{"formula": "WNi6Rh", "sg": "I4/mmm", "case": "(001) surface", "xc": "an ML model of the study of adsorption in HSE06+D4 (starting from r2SCAN's structures)", "E_ads(O) from HSE06+D4 [eV]": -0.1}
{"formula": "Mg4Se3S", "sg": "P1", "case": "N atom occupying a S lattice site", "xc": "ML-HSE06", "remark": "further charges may be stable", "trap level Et − Ev (0/-) [eV]": 0.9}
{"formula": "YMg2Zn", "sg": "Immm", "xc": "ML-r2SCAN", "free-carrier plasma frequency [eV]": 4.5}
{"formula": "ZrTa3Nb2Mo2W3 (10-11) surface", "sg": "R-3m", "xc": "ML-r2SCAN", "WF [eV]": 3.7}